| Compound | Symmetry | Case | Theory | Remark | Result |
|---|---|---|---|---|---|
| RbFe(CO3)2 | R-3 | - | ML-HSE | - | high-frequency relative permittivity 2.9 |
| ordered Cs₀.₄₃₇₅K₀.₅Rb₀.₀₆₂₅CaSb | #2 | interstitial vanadium atom | an ML model of the study of a defect (r2SCAN, against HSE06's band edges) | further charges may be stable | mid-gap defect formation energy in the most favourable chemical-potential limit 1.7 eV |
| ZrSb₂ | #58 | (110)-oriented surface | ML-r²SCAN | - | surface energy σ 0.9 J/m^2 |
| Ru₃Sn₆In₃Pr₉O₇ | #11 | - | ML-r2SCAN+rVV10 | - | modulus of rigidity 43 GPa |
| In₆ZnNb₂Sb₃ | #225 | (111)-oriented surface | ML-r²SCAN | - | vacuum work function 4.2 eV |
| GaSb₀.₈₇₅As₀.₁₂₅/InSb₀.₀₆₂₅As₀.₉₃₇₅ heterojunction on In₀.₈₁₂₅Al₀.₁₈₇₅As(001) | - | - | ML-HSE06 + SOC | this method failed a lab check | ΔEv (GaAs₀.₁₂₅Sb₀.₈₇₅ relative to InAs₀.₉₃₇₅Sb₀.₀₆₂₅) 0.4 eV |
| non-crystalline Si₀.₇Al₀.₁₉B₀.₁₁O₁.₈₅ | - | - | ML-r2SCAN+rVV10 | a learned potential made the glass | density ρ 2.2 g/cm^3 |
| ordered Ba₃Si₀.₂₅Ge₀.₇₅O | #74 | one barium and one silicon atom with their lattice sites swapped, charge: 0 | ML-r²SCAN | - | formation energy of a close antisite pair 4.2 eV |